Output of a DFT surrogate for materials that may not exist

Calculations on Dy2Ni2O5 in P21 with ML-r2SCAN+U yield a formation energy of -2.67 eV atom⁻¹.
With ML-r2SCAN, we obtain for an isolated In solute atom in La in Fm-3m a solution enthalpy referenced to the pure solute element of -1.19 eV.